Estimated by a model fitted to DFT

Q: What does ML-HSE06 give for the H interstitial and the Si monovacancy side by side in low quartz (SiO2) (remark: shallow levels aren't counted)?
A: The transition level for -2/-3 relative to the VBM is 5.36 eV.

Q: What does estimated HSE06 give for vacancy-assisted Be on Ge sites (with V_Ge) in charge state -6 in rutile GeO2?
A: The migration barrier is 2.22 eV.

Q: What does ML-predicted r2SCAN give for Fe atom at an interstitial site [0] in HfO2 in P21/c (monoclinic)?
A: The diffusion barrier is 2.28 eV.

Task: estimate the estimated HSE result for vanadium (V, which isn't a vacancy) on Si's site next to interstitial Cl in diamond cubic Si in Fd-3m.
Answer: E_bind (energy cost of separating the pair) for (vanadium_{Si}-Cl_{i})⁺ from vanadium_{Si}⁰ + Cl_{i}⁺ 0.85 eV

Task: estimate the ML-HSE06 result for a N_O substitution beside lithium at a zirconium site in monoclinic ZrO2 in P21/c (remark: shallow levels aren't counted).
Answer: +5/+4 level below the conduction band minimum 4.72 eV

Q: What does estimated HSE06 give for the first-neighbour pair formed by the Sr-on-Al substitution and Zr substituting for Al in α-Al2O3 in R-3c (remark: shallow levels aren't counted)?
A: The +2/+1 charge-state transition energy above the VBM is 0.49 eV.

Task: estimate the surrogate HSE06 result for a complex of Y occupying one Si site and Ge substituting for Si at nearest-neighbour separation in 4H-SiC.
Answer: binding energy evaluated at the valence band's top 0 eV

Task: estimate the estimated HSE06 result for Cr_i carrying total charge +2 in GaN (wurtzite).
Answer: migration barrier 1.43 eV

Task: estimate the ML-predicted HSE06 result for Cu substituting for Ge and substitutional Se on the Si site on neighbouring sites in zinc-blende SiGe (an ordered alloy).
Answer: E_B (neutral) 2.48 eV

Task: estimate the ML-estimated HSE06 result for Li on Zn's site next to Nb on Zn's site in wurtzite ZnO (remark: shallow levels aren't counted).
Answer: thermodynamic +2/+1 level above the valence band 1.98 eV

Q: What does ML-estimated HSE06 give for a nearest-neighbor pair of an O_i interstitial and Ga substituting for Al in wurtzite AlN (remark: shallow levels aren't counted)?
A: The position of the 0/-2 level above the VBM is 3.08 eV.

Task: estimate the ML-r2SCAN result for Sb migration by the interstitial mechanism in HfSiO4 in I41/amd (zircon-type, charge +1).
Answer: migration barrier 0.6 eV